Surrogate-model predictions for real and hypothetical materials (not first-principles results)

[ML-r2SCAN+U+rVV10] Cu2AlTi4O12H (P1): shear modulus = 56 GPa